Neural-network predictions (not simulated directly).

hexagonal YLaTi in P63/mmc, #194 by ML-r2SCAN meta-GGA → figure of merit ρ0λ 21.0 ×10⁻¹⁶ Ω m²
orthorhombic Mg3Zr2Y2 in Cmmm, #65 by ML-r2SCAN meta-GGA → figure of merit ρ0λ 22.4 ×10⁻¹⁶ Ω m²
orthorhombic NiCu3In2 in Cmmm, #65 by ML-r2SCAN meta-GGA → figure of merit ρ0λ 9.6 ×10⁻¹⁶ Ω m²
Ba5Ag in C2/m by ML-r2SCAN meta-GGA → figure of merit ρ0λ 51.8 ×10⁻¹⁶ Ω m²
LaMgPtAu2 in P4/nmm by ML-r2SCAN meta-GGA → figure of merit ρ0λ 15.3 ×10⁻¹⁶ Ω m²
hexagonal Sr2Al10Zn2Ga in P-6, #174 by ML-r2SCAN meta-GGA → figure of merit ρ0λ 16.7 ×10⁻¹⁶ Ω m²
monoclinic Ga3In4Sn2 in C2/c, #15 by ML-r2SCAN meta-GGA → figure of merit ρ0λ 13.7 ×10⁻¹⁶ Ω m²
hexagonal Ni2Pt3Au in P63/mmc, #194 by ML-r2SCAN meta-GGA → figure of merit ρ0λ 9.2 ×10⁻¹⁶ Ω m²
tetragonal HgSi4Ru5 in P4/mmm, #123 by ML-r2SCAN meta-GGA → figure of merit ρ0λ 12.4 ×10⁻¹⁶ Ω m²
ScMgZn2 in Cmcm by ML-r2SCAN meta-GGA → figure of merit ρ0λ 14.9 ×10⁻¹⁶ Ω m²
Y2O in Pnma by ML-r2SCAN meta-GGA → figure of merit ρ0λ 38.6 ×10⁻¹⁶ Ω m²
cubic Ca5Hf2Mg4NiPd2 in Fm-3m, #225 by ML-r2SCAN meta-GGA → figure of merit ρ0λ 27.9 ×10⁻¹⁶ Ω m²
ZnFe12Be6 in R-3m by ML-r2SCAN meta-GGA → figure of merit ρ0λ 11.7 ×10⁻¹⁶ Ω m²
hexagonal PrTi2Al in P63/mmc, #194 by ML-r2SCAN meta-GGA → figure of merit ρ0λ 22.7 ×10⁻¹⁶ Ω m²
orthorhombic CaNi2Sn5 in Immm, #71 by ML-r2SCAN meta-GGA → figure of merit ρ0λ 17.3 ×10⁻¹⁶ Ω m²
hexagonal Zr4InC2Se in P-6m2, #187 by ML-r2SCAN meta-GGA → figure of merit ρ0λ 31.5 ×10⁻¹⁶ Ω m²